Machine-learning estimates, not calculations

[surrogate HSE06] rutile SnO2, nearest-neighbour configuration of a single Sn vacancy and the Mn-on-Sn substitution: binding energy (positive if they attract) (Mn_Sn(+2) + v_Sn(0) → Mn_Sn–v_Sn(+2)) = 1.56 eV
[estimated HSE06] monoclinic Ga2O3, complex of Cu at a Ga site and Mo at a Ga site (remark: shallow levels aren't counted): +1/0 charge-state transition energy above the VBM = 2.26 eV
[ML-r2SCAN] rock-salt TaC, vacancy-mediated Al_C (V_C partner): diffusion barrier = 4.25 eV
[ML-estimated HSE06] bulk 2H-MoS2, In_Mo-In_Mo complex: charge-conserving binding energy for In_Mo(-2) + In_Mo(-2) → In_Mo–In_Mo(-4) = -1.38 eV
[surrogate HSE06] zinc-blende ZnS (F-43m), Si_S substitutional defect in the first coordination shell of substitutional Ti on the Zn site: binding energy of the -2 complex = 0.47 eV
[estimated HSE06] polar orthorhombic HfO2 (Pca21), F on O's site next to interstitial Cr (remark: shallow levels aren't counted): +1/0 charge-state transition energy above the VBM = 4.72 eV
[ML-estimated HSE06] CdTe (F-43m), interstitial N diffusion, zinc-blende, charge -3: migration energy = 1.33 eV
[ML-predicted r2SCAN] Ag (Fm-3m), Bi(Ag) diffusing via V(Ag), fcc: activation energy for migration = 0.74 eV
[ML-HSE06] α-quartz SiO2, I_O-V_O pair (remark: shallow levels aren't counted): ε(0/-1) − E_V = 7.18 eV
[ML-predicted HSE06] Si2N2O (Cmc21), first-neighbour pair formed by F occupying one N site and substitutional Ta on the Si site (remark: shallow levels aren't counted): thermodynamic charge transition level (+1/-1) from the valence band = 3.98 eV
[ML-predicted r2SCAN] HfSiO4 (I41/amd), interstitial N atom in charge state -1, zircon-type: migration barrier = 1.18 eV
[ML-r2SCAN] ZnO, Nb_Zn–V_Zn complex, q = +1, wurtzite: diffusion barrier = 1.8 eV